# Neural-network predictions for materials that may not exist (not first-principles results)

Formula, Space group, Method, Absorptive part of the interband relative permittivity at 5 eV
Bi₂TiNiRh₂Al₃, Amm2, ML-r²SCAN, 9.4
Sr₂PdZnAl₆, R-3, ML-r²SCAN, 4.26
Y₂Pt₉In, P4/mmm, ML-r²SCAN, 9.0
CuScNiAl, F-43m, ML-r²SCAN, 10.2
LaCaCu₄Al₂, P-6m2, ML-r²SCAN, 6.09
Ga₆Au₅In, Immm, ML-r²SCAN, 3.35
Cu₆NaSb, P-6m2, ML-r²SCAN, 5.69
Sr₂La₃Sc₃Si₁₆Ni₁₄, P3m1, ML-r²SCAN, 9.3
LaAg₂Sn₂, C2/m, ML-r²SCAN, 6.62
MnNiAuIn, F-43m, ML-r²SCAN, 6.84
V₅Ti₄Fe, P4/mmm, ML-r²SCAN, 8.39
Mg25Al9Pd6, P6/mmm, ML-r²SCAN, 2.36